Neural-network predictions for possibly hypothetical materials

ML-HSE06 + SOC run on junction between Al0.4375Ga0.5625As and ZnS0.8125Te0.1875 grown on Si0.75Ge0.25(001) (remark: this method failed a lab check) finished: hole barrier from the first layer into the second = 0.77 eV
ML-r2SCAN+rVV10 run on Sr2YBiSe5 (Cmc21) (remark: without LO-TO splitting) finished: top optical phonon = 227 cm-1